Machine-learning estimates for materials that may not exist (not first-principles results).

* Fm-3m LaMg3(110) on R-3m Ca2PI(10-14): ML-r2SCAN+rVV10 with HSE06 band edges (remark: this method failed a lab check) electron barrier height 0.47 eV
* ErNiN2 (Amm2, #38), neutral missing nitrogen atom, in the nitrogen-rich limit: ML-DFT-r2SCAN formation energy 0.51 eV
* SrGeOS (Pbcm): ML-GW (G₀W₀@r2SCAN) estimated VBM–CBM gap 3.86 eV
* Cs7HfFe7S16 (C2/c, #15): ML-r2SCAN+rVV10 CBM effective mass 12.7 m₀